Surrogate-model predictions

{"formula": "zinc-blende BAs", "case": "Ag on B moving with a neighbouring V_B in charge state +1", "xc": "ML-predicted r2SCAN", "energy barrier for diffusion (excluding formation) [eV]": 3.4}
{"formula": "LaAlO3", "sg": "R-3c", "case": "Sn migration by the interstitial mechanism, rhombohedral, charge +4", "xc": "ML-estimated r2SCAN", "long-range migration barrier [eV]": 2.21}